A fitted model's guesses

Compound, Symmetry, System, Theory, Remark, Result
Bi3Se2Br, No. 65, -, ML-HSE06, -, estimated band gap Eg 0.00 eV
RbFe3Ta2Te2O16, Ibam, -, ML-r²SCAN, -, bulk modulus K 153 GPa
Zr5CoIr4, No. 123, -, ML-r²SCAN, -, ωp 4.84 eV
amorphous Ge41Si18Te34S7, -, -, ML-r2SCAN+D3, a learned potential made the glass, E_form 0.04 eV atom⁻¹
LiNiCo2O4, Imma, -, ML-r2SCAN+U, -, modulus of rigidity 85 GPa
SrSi3Os5, No. 139, -, ML-r²SCAN, -, ΔHf -0.26 eV atom⁻¹
MnAlSiNiIr2, No. 166, (0001) surface plane, an ML model of the study of adsorption in HSE06 (starting from r2SCAN's structures), -, E_ads of CO (HSE06) -1.50 eV
KLuS2(0001)/Bi2Te3(0001) interface, -, -, ML-r2SCAN+rVV10, this method failed a lab check, interfacial work of separation 0.25 J/m²
Cd2IrSn, No. 131, -, ML-r2SCAN+rVV10, -, ΔHf -0.08 eV atom⁻¹
Cd2SiS4, No. 121, -, ML-r²SCAN, -, ε∞ (r2SCAN) 4.89
Cmcm YSi(010) on Fm-3m BaS(100), -, -, ML-r2SCAN+rVV10 with HSE06 band edges, this method failed a lab check, Schottky barrier to the conduction band 0.13 eV
Ga0.875Al0.125N–In0.125Al0.75Ga0.125N heterointerface on GaN(10−10), -, -, ML-HSE06 + SOC, this method failed a lab check, ΔEc (In0.125Al0.75Ga0.125N relative to Al0.125Ga0.875N) 0.26 eV
Cu alloyed with Cr (T = 400 K), -, -, ML-r²SCAN, -, Gibbs free energy of grain boundary segregation -0.32 eV
a-B-P-Ca-O (cation ratio B:P:Ca = 50:37:13), -, -, ML-r2SCAN+rVV10, a learned potential made the glass, E_form -2.58 eV atom⁻¹
InAs(110)/BaAgP(11-20) interface, -, -, ML-r2SCAN+rVV10, this method failed a lab check, interfacial work of separation 1.11 J/m²
AgNbO3/Ba0.5Ca0.5TiO3 on KTaO3(001), -, -, an ML model of a dielectric-dependent hybrid + SOC, this method failed a lab check, ΔEv (AgNbO3 relative to Ba0.5Ca0.5TiO3) 0.57 eV
Li4Al3Ge3O12Br sodalite, -, -, ML-HSE06, -, estimated band gap Eg 5.71 eV
LiTlHgS2, No. 12, -, ML-DD-r2SCANH with spin-orbit coupling, -, estimated band gap Eg 1.85 eV
Rb4Fe2S5, No. 2, (010) surface plane, ML-r2SCAN+rVV10, -, valence band maximum below the vacuum level 3.44 eV
a-Lu0.9Ba0.1O1.45 in contact with 4H-SiC, -, -, ML-r2SCAN with hybrid band edges, a learned potential made the glass; this method failed a lab check, electron barrier height -0.06 eV
ML PbI2/RhTe2 interface, -, -, ML-r2SCAN+rVV10 with HSE06 band edges, this method failed a lab check, Schottky barrier to the conduction band 0.78 eV
Li2Nb3CuP5O22, No. 25, -, ML-r²SCAN, -, electron effective mass 7.9 m_0
TiNiZn5, No. 123, -, ML-r²SCAN, -, electrical resistivity at 300 K 20.9 μΩ cm
ordered AgSe0.75S0.25, No. 194, -, ML-r2SCAN+rVV10, -, modulus of rigidity 8.7 GPa